Properties predicted by machine learning for real and hypothetical materials:

* interface of Ga0.75In0.25As with In0.5625Ga0.4375P0.5625Sb0.4375 on a (001) In0.5Ga0.5As substrate: ML-HSE06 + spin-orbit coupling (remark: this method failed a lab check) electron barrier from the first layer into the second 0.41 eV
* TiC(100) (Fm-3m) on BaMg2As2(10-11) (P-3m1): ML-r2SCAN+rVV10 with HSE06 band edges (remark: this method failed a lab check) electron barrier 1.00 eV
* Ba1 O9 Tm2 V2 (space group Cmcm): ML-HSE06 hybrid DFT (remark: 4f levels left out) predicted band gap 4.91 eV
* Au2 Ba6 Pt1 Zn1 (space group R3): ML-r2SCAN meta-GGA bulk modulus 19.9 GPa
* Ru2Si in contact with 3C-SiC(100): ML-r2SCAN meta-GGA interface energy 1.61 J/m²
* YMg2H7 (space group P41212), at 300 K: ML-r2SCAN meta-GGA isotopically pure lattice thermal conductivity 6.1 W/(m K)
* Mg3 S1 Zn1(100) surface (space group Pm-3m): ML-RPBE adsorption energy of N by RPBE -0.47 eV
* BL Mg3Mn4O10(OH)2: ML-r2SCAN+rVV10 (remark: this method failed a lab check) work of separation 0.622 J/m²
* Ba3 O2 Te1(011) surface (space group Ibam): ML-r2SCAN meta-GGA ionization energy 3.59 eV
* H1 K1 Mg2 O12 Sc1 Ta3 (space group P-1): ML-r2SCAN meta-GGA bulk modulus 87 GPa
* BiAsO4 (bismuth arsenate) (space group I41/amd): ML-r2SCAN meta-GGA electronic permittivity by r2SCAN 4.40
* Ga21.4Ti15.5O63.1 glass: ML-r2SCAN with HSE06's shift (remark: a learned potential made the glass; this method failed a lab check) predicted Tauc gap 4.27 eV
* As8 Ni3 Sc4 (space group P-4m2): ML-r2SCAN meta-GGA formation energy -0.85 eV/atom
* interface of NaSbO3 with Ca0.5Ba0.5TiO3 on a (001) LSAT substrate: an ML model of a dielectric-dependent hybrid + spin-orbit coupling (remark: this method failed a lab check) hole barrier from the first layer into the second -1.17 eV
* B1 S5 Sc6(001) surface (space group C2/m): ML-r2SCAN+rVV10 surface energy 1.50 J/m2
* BaAgInSn2 (space group P1): ML-r2SCAN meta-GGA predicted band gap 0.00 eV